{"formula": "CaSc₂C₂O₄", "sg": "P2₁/m", "case": "point defect V_{C}", "xc": "ML-r²SCAN with HSE06 band edges", "remark": "further charges may be stable", "transition level above valence band (0/-1) [eV]": 1.24}
{"formula": "BaRh₂S₄", "sg": "P2₁/m", "case": "point defect V_{Rh}", "xc": "ML-r²SCAN with HSE06 band edges", "remark": "further charges may be stable", "transition level above valence band (0/-1) [eV]": 0.76}
{"formula": "barytocalcite barium calcium carbonate", "case": "point defect Au_{O}", "xc": "ML-HSE06", "remark": "further charges may be stable", "transition level above valence band (0/-1) [eV]": 3.55}
{"formula": "Ge₃SiO₈", "sg": "P3₂21", "case": "point defect Al_{Ge}", "xc": "ML-HSE06", "remark": "further charges may be stable", "transition level above valence band (0/-1) [eV]": 1.41}
{"formula": "rhodium(III) fluoride", "sg": "R-3c", "case": "point defect S_{F}", "xc": "ML-r²SCAN with HSE06 band edges", "remark": "further charges may be stable", "transition level above valence band (0/-1) [eV]": 2.85}
{"formula": "Mg₂ZnO₃", "sg": "Cmc2₁", "case": "point defect Ga_{Zn}", "xc": "ML-HSE06", "remark": "further charges may be stable", "transition level above valence band (0/-1) [eV]": 4.53}
{"formula": "Cs₂BeTiS₄", "sg": "Fddd", "case": "point defect V_{Cs}", "xc": "ML-HSE06", "remark": "further charges may be stable", "transition level above valence band (0/-1) [eV]": 0.49}
{"formula": "ZnAs2O4", "sg": "P21/c", "case": "Li on Zn's site", "xc": "ML-r²SCAN+rVV10 with HSE06 band edges", "remark": "further charges may be stable", "transition level above valence band (0/-1) [eV]": 1.23}
{"formula": "YOS", "sg": "Cmce", "case": "point defect V_{S}", "xc": "ML-r²SCAN with HSE06 band edges", "remark": "further charges may be stable", "transition level above valence band (0/-1) [eV]": 1.50}
{"formula": "SiSe2", "sg": "P21/c", "case": "Al on Si's site", "xc": "ML-r²SCAN+rVV10 with HSE06 band edges", "remark": "further charges may be stable", "transition level above valence band (0/-1) [eV]": 0.83}
{"formula": "Rb3YBe2Sb2Se8", "sg": "P1", "case": "Y vacancy", "xc": "ML-HSE06", "remark": "further charges may be stable", "transition level above valence band (0/-1) [eV]": 0.65}
{"formula": "zinc diselenide", "sg": "Pnnm", "case": "point defect As_{Se}", "xc": "ML-HSE06", "remark": "further charges may be stable", "transition level above valence band (0/-1) [eV]": 0.31}